These calculated values have been blurred a little, so none is exact

When an Oᵢ-Ge_{Si} pair in 4H-SiC is calculated with approximate HSE06, the (0/2-) defect level above the top of the valence band is 2.36 eV.